Q: What does ML-r2SCAN with HSE06's shift give for amorphous 73.4SiO2–26.6Lu2O3 (mol%) (remark: a learned potential made the glass; this method failed a lab check)?
A: The predicted Tauc optical gap is 6.2 eV.

Q: What does ML-RPBE give for the Ga2TeSe4(100) surface (space group I4/m, no. 87)?
A: The ΔE_CO* (RPBE) is -0.1 eV.

Task: estimate the ML-r2SCAN meta-GGA result for a neutral Ni vacancy in La3Mg2Ni3Tl (space group Amm2) (Ni-rich).
Answer: E_f 0.4 eV

Q: What does an ML model of the study of adsorption in HSE06+D4 (starting from r2SCAN's structures) give for the (001) surface of Te3Al14Pb2 (space group I4/mmm)?
A: The ΔE_ads of O (HSE06-D4) is 1.1 eV.

Q: What does ML-r2SCAN meta-GGA give for a single zinc impurity atom in bcc tantalum?
A: The impurity solution energy relative to its pure element is 0.3 eV.

Q: What does ML-r2SCAN with HSE06 band edges give for a Te atom occupying a Sn lattice site (TeSn) in chalcopyrite BeSnP2 (in the growth that favours it most) (remark: further charges may be stable)?
A: The energy of defect formation with the Fermi level at the gap centre is 2.0 eV.

Q: What does ML-r2SCAN+U give for Sr3CoSb2O9 (space group C2/m, no. 12)?
A: The effective mass of electrons is 0.4 m_0.

Q: What does ML-r2SCAN+rVV10 with HSE06 band edges give for 1L WSSe (S side down) in contact with Rh(110) (remark: this method failed a lab check)?
A: The Ec − EF at the interface is 0.8 eV.

Task: estimate the ML-r2SCAN meta-GGA result for La6Hf2Zn10In3 (space group Pmmm, no. 47).
Answer: unscreened plasma frequency 2.6 eV

Task: estimate the ML-r2SCAN meta-GGA result for GdFe3O6 (space group Pnma, no. 62).
Answer: ΔHf -2.2 eV/atom

Q: What does ML-r2SCAN+rVV10 give for a-Mg53Ge17Te30 (remark: a learned potential made the glass)?
A: The ρ is 3.8 g cm⁻³.

Task: estimate the ML-r2SCAN meta-GGA result for a single tin impurity atom in hafnium (space group P63/mmc, no. 194).
Answer: impurity solution energy relative to its pure element -0.8 eV